Approximate values from a learned model for materials that may not exist:

crystal  symmetry  theory  remark  result
IrZn4C3 (iridium zinc carbide)  P-3m1  ML-DFT (r2SCAN)  -  formation energy 0.12 eV per atom
ML BiOBr/Tl(10-10) interface  -  ML-r2SCAN+rVV10 with HSE06 band edges  this method failed a lab check  electron barrier -0.48 eV